Properties predicted by machine learning for known or invented materials (not calculations).

formula; theory; remark; predicted Tauc gap [eV]
a-YLaON (41.2 at.% Y, 6.2 at.% La, 15.8 at.% O and 36.8 at.% N); ML-r2SCAN with HSE06's shift; "a learned potential made the glass; this method failed a lab check"; 2.65
a-Se-Ge-In (40 at.% Ge and 17 at.% In, balance Se); ML-r2SCAN with HSE06's shift; "a learned potential made the glass; this method failed a lab check"; 0.49